Machine-learning estimates, not calculations

monoclinic HfO2, complex of substitutional B on the Hf site and F substituting for O at nearest-neighbour separation / ML-estimated HSE06 / binding energy of the pair in charge state +2 0.41 eV
Hf0.5Zr0.5O2 in hafnia's polar orthorhombic form, with Hf and Zr in alternate (001) planes, single Hf interstitial directly beside Al occupying one Zr site / surrogate HSE06 / neutral binding energy 4.56 eV
diamond cubic Si (Fd-3m), As in place of one Si atom next to an extra, interstitial Cr atom / surrogate HSE06 / stabilization energy of the pair in As_Si(+1) + Cr_i(+1) → As_Si–Cr_i(+2) -0.41 eV
4H-SiC (P63mc), substitutional Pd on the Si site in the first coordination shell of the As-on-C substitution / ML-predicted HSE06 / binding energy at E_F = the valence band's top 0.22 eV